Predictions of a model fitted to DFT for materials that may not exist (not first-principles results):

At the ML-r2SCAN+rVV10 level, Hf0.67B0.33O0.9N0.62 glass (remark: a learned potential made the glass) shows a density of 8.02 g/cm³.
According to ML-r2SCAN+rVV10, Ge34Sb25Te41 glass (at.%) (remark: a learned potential made the glass) has a density of 5.69 g/cm³.
According to ML-r2SCAN+rVV10, ZrO2–Y2O3–TiO2 glass (74.9 mol% ZrO2, 17 mol% Y2O3, 8.2 mol% TiO2) (remark: a learned potential made the glass) has a density of 5.33 g/cm³.
According to ML-r2SCAN+rVV10, amorphous Al82Sb12Si6 oxide (remark: a learned potential made the glass) has a density of 3.70 g/cm³.